ML-r²SCAN predicts that the Vac_O⁰ defect in zinc germanate (I-42d) (under oxygen-rich conditions) has an E_form of 3.92 eV.
ML-r²SCAN predicts that amorphous Co78P13Si9 (remark: a learned potential made the glass) has a formation energy per atom (E_form) of -0.10 eV/atom.